Surrogate-model predictions

* o-HfO2 in Pca2_1, #29, manganese dopant on a hafnium site neighboring interstitial oxygen (Mn_Hf–O_i): surrogate HSE binding energy Eb (isolated defects minus complex) for Mn_Hf′ + O_i^{×} ⇌ (Mn_Hf-O_i)′ 0.59 eV